Estimated by a model fitted to DFT

Compound	Space group	System	Method	Pairing energy (Fermi level at the host's own trapped hole's level, > 0 is attractive) [eV]
HfO2	Pca21	P on O's site next to Ti on Hf's site	estimated HSE06	-0.91